A fitted model's guesses (not first-principles results)

According to ML-r²SCAN+rVV10, YGaSe₃ in Cm, no. 8 has an effective mass of electrons of 0.36 m_0.

At the ML-r²SCAN+rVV10 level, NaLaTl₄Ge₂Te₈ in P4̄3n, no. 218 shows an effective mass of electrons of 0.58 m_0.

According to ML-r²SCAN+U, ZnCrF5 in C2/c has an effective mass of electrons of 1.74 m_0.

At the ML-r²SCAN+rVV10 level, Tl2NpScO4 in P63mc shows an effective mass of electrons of 0.50 m_0.

At the ML-r²SCAN+rVV10 level, C₁₅H₉BrCl₂O in P1̄, no. 2 shows an effective mass of electrons of 5.9 m_0.

At the ML-r²SCAN+rVV10 level, CsFr5H6 in C2/m shows an effective mass of electrons of 0.43 m_0.

At the ML-r²SCAN+U level, Ni₂CoV₂O₈ in Cmce, no. 64 shows an effective mass of electrons of 5.9 m_0.

At the ML-r²SCAN+rVV10 level, C₆H₁₂F₆Br₂OSi in P2₁, no. 4 shows an effective mass of electrons of 4.6 m_0.

At the ML-r²SCAN+rVV10 level, C₆H₁₂N₅NaO₅ in P1̄, no. 2 shows an effective mass of electrons of 7.9 m_0.

At the ML-r²SCAN+U level, LaLu₃Mn₈Cu₄O₁₆ in P3̄m1, no. 164 shows an effective mass of electrons of 0.61 m_0.

According to ML-r²SCAN+rVV10, SiOF₂ in Pbcm, no. 57 has an effective mass of electrons of 0.61 m_0.

According to ML-r2SCAN, KCr₂Cd₂AgO₉ in P1̄, no. 2 has an effective mass of electrons of 6.0 m_0.

At the ML-r²SCAN+U level, FeOsS₂F₂ in C2/c, no. 15 shows an effective mass of electrons of 2.17 m_0.

According to ML-r²SCAN+U, Sr₂W₃O₁₀ in P2₁/m, no. 11 has an effective mass of electrons of 1.81 m_0.

According to ML-r2SCAN, Tl₂GaAlTe₄ in I4̄2m, no. 121 has an effective mass of electrons of 0.32 m_0.

At the ML-r2SCAN level, LiCaAl₃N₄ in I4₁/a, no. 88 shows an effective mass of electrons of 0.62 m_0.